Estimated by a model fitted to DFT

crystal & theory & remark & work of separation [J/m²] \\
\hline
Fd-3m LaPt2(110) on P63/mmc WS2(0001) & ML-estimated r²SCAN+rVV10 & this method failed a lab check: work of separation & 1.03 \\
Im-3m Na(100) on Pbam Ru5Si3(010) & ML-estimated r²SCAN+rVV10 & - & 1.61 \\
I4/m Ti5Te4(110) on I-42d AgInSe2(110) & ML-estimated r²SCAN+rVV10 & this method failed a lab check: work of separation & 0.6 \\
cubic Fe(100)/monoclinic CuAl(10$\bar{1}$) & ML-estimated r²SCAN+rVV10 & - & 3.92 \\
trigonal TiSe$_2$(0001)/rock-salt PaAs(100) & ML-estimated r²SCAN+rVV10 & - & 1.18 \\
antiperovskite Ti$_3$InN(100)/cubic HoTe(100) & ML-estimated r²SCAN+rVV10 & - & 2.19 \\
F-43m AlP(110) on Fm-3m BaSe(100) & ML-estimated r²SCAN+rVV10 & - & 0.4 \\
P63/mmc Ru(10-10) on R3m Ga3PO7(11-20) & ML-estimated r²SCAN+rVV10 & this method failed a lab check: work of separation & 2.4 \\